# A fitted model's guesses for real and hypothetical materials (not simulated directly)

glassy tantalum titanium tellurium oxide (Ti/(Ta+Ti+Te) = 0.24, Te/(Ta+Ti+Te) = 0.21) by ML-r2SCAN+rVV10 (remark: a learned potential made the glass) => formation energy per atom -2.7 eV/atom
melt-quenched amorphous tin indium gallium oxide (In/(Sn+In+Ga) = 0.33, Ga/(Sn+In+Ga) = 0.25) by ML-r2SCAN+rVV10 (remark: a learned potential made the glass) => formation energy per atom -1.8 eV/atom
melt-quenched amorphous B0.5Si0.35Ge0.15O1.75 by ML-r2SCAN+rVV10 (remark: a learned potential made the glass) => formation energy per atom -2.6 eV/atom
melt-quenched amorphous Si0.86Al0.11Zn0.03Ox by ML-r2SCAN+rVV10 (remark: a learned potential made the glass) => formation energy per atom -3.0 eV/atom
a-Ca0.63Ti0.29Mo0.06W0.02 by ML-r2SCAN meta-GGA (remark: a learned potential made the glass) => formation energy per atom 0.2 eV/atom
melt-quenched amorphous aluminum zirconium lanthanum oxynitride (Al0.44Zr0.39La0.17O0.847N0.565) by ML-r2SCAN+rVV10 (remark: a learned potential made the glass) => formation energy per atom -2.7 eV/atom
melt-quenched amorphous Ge0.63Mg0.2Te0.17O1.8 by ML-r2SCAN+rVV10 (remark: a learned potential made the glass) => formation energy per atom -1.8 eV/atom
melt-quenched amorphous Al0.48B0.33Si0.19O1.59 by ML-r2SCAN+rVV10 (remark: a learned potential made the glass) => formation energy per atom -2.9 eV/atom